Compound  Symmetry  Method  Shear modulus [GPa]
Rh2Ta8V3Be36C30  P4/mmm  ML-r²SCAN  212